# Estimates from a network trained on simulations for materials that may not exist (not first-principles results)

ML-HSE run on HgIn2O4 (P21/c, #14), (10-2) facet, from the bulk band edges finished: ionization potential = 7.09 eV
ML-r²SCAN run on silver indium molybdate (P2/c, #13), (100) facet, from the bulk band edges finished: ionization potential = 5.65 eV
ML-r²SCAN run on strontium pyrotantalate (Cmc21, #36), (350) facet, from the bulk band edges finished: ionization potential = 6.35 eV
ML-HSE run on Be2SiC2 (P42/nmc, #137), (210) facet, from the bulk band edges finished: ionization potential = 4.74 eV
ML-HSE run on PtSe2 (C2/c), (110) surface, from the bulk band edges finished: ionization potential = 5.65 eV
ML-HSE run on distrontium diborate (P21/c, #14), (100) facet, from the bulk band edges finished: ionization potential = 6.00 eV
ML-HSE run on Zn3Mo2O9 (Pnma), (001) surface, from the bulk band edges finished: ionization potential = 8.43 eV
ML-r²SCAN+U run on Zn3Cu4Ag2Ru3F28 (P21), (101) surface, from the bulk band edges finished: ionization potential = 7.10 eV